Y3GaSe2 (yttrium gallium selenide) [Immm], (011) surface / ML-RPBE / RPBE adsorption energy of OH: -1.61 eV
LaNiGa [P-62m], (30-31) surface / an ML model of the study of adsorption in HSE06+D4 (starting from r2SCAN's structures) / NH3 adsorption energy (HSE06+D4): -0.94 eV
GeMn2P3 [P63/mmc], (0001) surface / ML-DFT (r2SCAN) / E_ads of HCOO (r2SCAN): -1.33 eV
AsSeSm [P4/nmm], (001) surface / ML-RPBE / oxygen adsorption energy calculated with the RPBE functional: 1.21 eV
vanadium(III) borate [R-3c], (10-14) surface / an ML model of the study of adsorption in HSE06 (starting from r2SCAN's structures) / E_ads(H) from HSE06: -0.06 eV
ordered HgSe0.25S0.75 [P-43m], (100) surface / ML-RPBE / RPBE adsorption energy of COOH: 0.66 eV
PtAuZn2 intermetallic [Pmmn], (001) surface / ML-RPBE / nitrogen adsorption energy calculated with the RPBE functional: 1.90 eV
MgIn [Pm-3m], (110) surface / ML-DFT (r2SCAN) / E_ads of H2O (r2SCAN): -0.69 eV